1. HfZr2Au [P4/mmm]: ML-r2SCAN meta-GGA Fermi-level density of states 0.68 per eV per atom